{"formula": "D0a Cu3Al (100) deposited on tetragonal Ba3In2O6 (001)", "xc": "ML-r²SCAN+rVV10", "remark": "this method failed a lab check", "work of separation [J/m²]": 1.16}
{"formula": "monoclinic MoO2 (10-1) deposited on orthorhombic perovskite GdGaO3 (110)", "xc": "ML-r²SCAN+rVV10", "remark": "this method failed a lab check", "work of separation [J/m²]": 2.04}
{"formula": "Fm-3m PbS(111) on Pnma SnSe(100)", "xc": "ML-r²SCAN+rVV10", "remark": "this method failed a lab check", "work of separation [J/m²]": 0.34}
{"formula": "cubic Si (111) deposited on cubic ThO2 (110)", "xc": "ML-r²SCAN+rVV10", "remark": "this method failed a lab check", "work of separation [J/m²]": 1.57}